Surrogate-model predictions for real and hypothetical materials (not first-principles results):

[ML-DFT (r2SCAN)] Sr3HfGeO7 in P-1: mean electron effective mass = 0.48 m_e